At the ML-DFT-r2SCAN level, Zr10CuTe9As5 (P2221) shows a modulus of elasticity in shear of 38.1 GPa.

At the ML-DFT-HSE06 level, tetragonal Sr2GeP2 (P42/mbc, no. 135) shows a predicted band gap of 0.50 eV.

At the ML-DFT-r2SCAN level, monoclinic Li5MgPaHg3S9 (P21, no. 4) shows an enthalpy of formation of -1.18 eV per atom.

According to ML-r2SCAN+rVV10, glassy Se52Te28Si11Ge9 (remark: a learned potential made the glass) has an E-modulus of 14.6 GPa.

According to ML-DFT-r2SCAN, Fe3Ge on Ge(110) has a γ_int of 2.06 J/m².

According to ML-DFT-r2SCAN, Y3MgNi2Rh3 (I4mm) has an enthalpy of formation of -0.55 eV per atom.

According to ML-r2SCAN+rVV10, AuSnGeAs (R3m) has a Drude plasma frequency of 4.84 eV.

At the ML-r2SCAN+U level, orthorhombic MnCrSeO6 (P21212, no. 18) shows a hole effective mass of 6.5 m_0.